Estimates from a network trained on simulations (not first-principles results)

When RhAs on ZnS(001) is calculated with ML-r2SCAN with HSE06 band edges (remark: this method failed a lab check), the n-type SBH is 1.67 eV.

We ran ML-r²SCAN on CaCo2Ni9 (P6/mmm) and found that its plasma energy ħω_p is 4.48 eV.

We ran ML-HSE06 with spin–orbit coupling on In0.0625Ga0.9375As/AlAs0.6875P0.3125 on GaAs(001) (remark: this method failed a lab check) and found that its valence-band edge of In0.0625Ga0.9375As above that of AlAs0.6875P0.3125 is 0.72 eV.

When Mg2Co2Ga (Immm, orthorhombic) is calculated with ML-r²SCAN, the formation enthalpy is -0.04 eV atom⁻¹.

When Ra3SrTi3SnO12 (P1, triclinic) is calculated with ML-r2SCAN+rVV10, the effective hole mass is 2.84 mₑ.

When In solute in Al at 750 K is calculated with ML-r²SCAN, the intergranular segregation free energy is -0.50 eV.

When Si0.7La0.3OxNy glass (N/(N+O) = 0.22) is calculated with ML-r²SCAN (remark: a learned potential made the glass), the predicted band gap (tail states included) is 3.50 eV.

When Ba2RuIrPd6 (Fm-3m) is calculated with ML-r²SCAN, the plasma energy ħω_p is 2.84 eV.

When La2ScSe6 (P4/nmm, tetragonal) is calculated with ML-r²SCAN, the predicted band-gap energy is 0.00 eV.

When LaAu2Sn3 (C2/m, monoclinic) is calculated with ML-r²SCAN, the formation enthalpy is -0.51 eV atom⁻¹.

When Zn on the Hg site in MgZn3HgS5 (I-42m, tetragonal) is calculated with ML-r2SCAN+rVV10 with HSE06 band edges (remark: further charges may be stable), the transition level ε(0/+) measured from the VBM is 0.01 eV.

We ran an ML model of the study of adsorption in HSE06 (starting from r2SCAN's structures) on a CaMgAg(21-30) slab (P-62m, hexagonal) and found that its OH adsorption energy (HSE06) is -2.13 eV.